Please note that all values here are machine-learned estimates of the indicated method's results, not actual calculations or measurements. Some random noise has been added.

The table lists the ML-r2SCAN+rVV10 relaxed adhesion energy (work per area to split the interface, minimized over which surface keeps the impurity) for a film of Cu(001) on WC-terminated W2C(110) with a sheet density of 3.8e14 F atoms per cm² at the interface (remark: this method has passed no lab check, and failed one on pairs that react) as about 2.1 J m-2.
Result for Bi(0001) on NiSi(210) with 2.1 H atoms per square nanometre trapped beneath the film (remark: not checked against measurements), ML-r2SCAN level, relaxed film-substrate work of separation: about 0.7 J m-2.
Using ML-r2SCAN, we find that the relaxed work of separation (cost per unit area of detaching the film, with the impurity on the more favourable face) for AlF3(01-12) covered first with Mn at 4.2 atoms per nm² and then with TiN(001) (remark: not checked against measurements) is 1.2 J m-2.
With exchange and correlation described by ML-r2SCAN+rVV10, the relaxed separation work for the Sn(100)/HfSi(210) stack with Cl at 0.67 monolayer coverage between the layers (remark: this method has passed no lab check, and failed one on pairs that react) is 0.5 J m-2.
For a system consisting of Pb(111)/B-terminated TaB2(0001) with C at a dose of 1.1e15 cm^-2 between film and substrate (remark: not checked against measurements), the ML-r2SCAN separation energy per unit area (after relaxation, impurity kept on the side that minimizes the energy) is 0.2 J m-2.
Going by ML-r2SCAN+rVV10, the relaxed film-substrate work of separation for a layer of Co(0001) on a substrate of Sr-terminated SrHfO3(101) with F at 9.8 atoms per nm² sandwiched between them (remark: this method failed a lab check: a work of adhesion's change between two substrates) should be 1.3 J m-2.
ML-r2SCAN+rVV10 puts the work of separation after relaxation for In(101) in contact with α-cristobalite-type SiO2(101) across an interface containing 1.11 ML of F (remark: this method failed a lab check: a work of adhesion's change between two substrates) at 0.4 J m-2.
We report the ML-r2SCAN relaxed separation energy per unit area for the Cr(110)/TiSi-terminated Ti5Si3(10-11) stack with 12.3 atoms/nm² of Mn between the layers (remark: not checked against measurements) as 4.6 J m-2.
If ML-r2SCAN is used for Os(0001)/rutile-type TiO2(100) with a sheet density of 1.2e15 S atoms per cm² between film and substrate (remark: not checked against measurements), the resulting separation energy per unit area (after relaxation, impurity kept on the side that minimizes the energy) is 0.1 J m-2.
Question: For an overlayer of W(110) on LaScO3(100) with N at a dose of 9.8e14 cm^-2 at the buried interface (remark: not checked against measurements), what is the relaxed separation work in ML-r2SCAN? Answer: 1.4 J m-2.
The value we adopt for the ML-r2SCAN+rVV10 separation energy per unit area (after relaxation, impurity kept on the side that minimizes the energy) of Si-terminated Mo3Si(110) covered first with 0.44 ML of H and then with Pb(001) (remark: this method has passed no lab check, and failed one on pairs that react) is about 1.18 J m-2.
Q: What is the ML-r2SCAN relaxed interfacial work of separation for Ti5Si3(10-10) coated with W(110), with 2.6 H atoms per square nanometre at the boundary (remark: not checked against measurements)? A: 3.9 J m-2.
For the film-substrate work of separation (including relaxation, with the impurity remaining on the surface where it is more stable) for the Ag(111)/Ti5Si3(10-10) interface with N at a coverage of 2/3 ML (remark: not checked against measurements), the ML-r2SCAN value is 1.1 J m-2.
System: Ag(111)/MoSi2(001) with S at a coverage of 1/2 ML between film and substrate (remark: not checked against measurements); functional: ML-r2SCAN; film-substrate work of separation (including relaxation, with the impurity remaining on the surface where it is more stable): 0.5 J m-2.
